Estimated by a model fitted to DFT

ML-predicted r2SCAN+rVV10 gives a tetragonal WSi2(001)/monoclinic HfTe3(001) stack an interface separation energy of 0.95 J/m^2.

ML-predicted r2SCAN+rVV10 predicts that a cubic GeTe(111)/rhombohedral RbDyS2(0001) stack has an interface separation energy of 0.6 J/m^2.

ML-predicted r2SCAN+rVV10 predicts that a cubic PbSe(100)/rhombohedral RbNdS2(10-14) stack has an interface separation energy of 0.68 J/m^2.

ML-predicted r2SCAN+rVV10 predicts that R-3m SrCN2(01-12) on Cmc21 BaMgF4(010) has an interface separation energy of 0.98 J/m^2.

ML-predicted r2SCAN+rVV10 gives a cubic Mo3Ge(100)/tetragonal PtS(101) stack (remark: this method failed a lab check: work of separation) an interface separation energy of 2.84 J/m^2.

ML-predicted r2SCAN+rVV10 predicts that an antifluorite Rh2P(110)/α-Al(111) stack has an interface separation energy of 3.21 J/m^2.

ML-predicted r2SCAN+rVV10 gives a cubic PtAl(100)/CaFe2O4-type SrY2O4(001) stack (remark: this method failed a lab check: work of separation) an interface separation energy of 1.58 J/m^2.

ML-predicted r2SCAN+rVV10 gives I4/mcm Cr5B3(112) on P63/mmc GaSe(0001) (remark: this method failed a lab check: work of separation) an interface separation energy of 1.53 J/m^2.

ML-predicted r2SCAN+rVV10 gives a cubic Ge(100)/sulvanite-type Cu3TaTe4(100) stack an interface separation energy of 0.79 J/m^2.

ML-predicted r2SCAN+rVV10 predicts that a tetragonal Sn(100)/tetragonal Mn2Au(001) stack has an interface separation energy of 2.4 J/m^2.

ML-predicted r2SCAN+rVV10 gives Pnma IrGe(011) on Pnma PdSi(011) an interface separation energy of 3.55 J/m^2.

ML-predicted r2SCAN+rVV10 predicts that a cubic ThN(100)/δ-Ni2Si(001) stack has an interface separation energy of 3.29 J/m^2.

ML-predicted r2SCAN+rVV10 gives a cubic LaMg2(111)/bcc Cr(111) stack an interface separation energy of 2.33 J/m^2.

ML-predicted r2SCAN+rVV10 predicts that a rhombohedral CaGa2As2(10-14)/hexagonal MoS2(0001) stack has an interface separation energy of 0.4 J/m^2.

ML-predicted r2SCAN+rVV10 predicts that an orthorhombic AuSn4(010)/tetragonal SrNb4O6(001) stack has an interface separation energy of 0.97 J/m^2.

ML-predicted r2SCAN+rVV10 predicts that a cubic La(100)/cubic LuMg(111) stack has an interface separation energy of 1.81 J/m^2.